Surrogate-model predictions

1. P-3m1 ZrTe2(0001) on Fddd Ag2SeO4(001): ML-estimated r2SCAN+rVV10 (remark: this method failed a lab check: work of separation) interface separation energy 0.36 J m⁻²
2. V3Si(100) with a Ca(111) overlayer: ML-estimated r2SCAN+rVV10 interface separation energy 2.25 J m⁻²
3. WN(10-10) with a ScPd3(100) overlayer: ML-estimated r2SCAN+rVV10 interface separation energy 3.01 J m⁻²
4. CoAl(100) with a NdHg(111) overlayer: ML-estimated r2SCAN+rVV10 interface separation energy 3.66 J m⁻²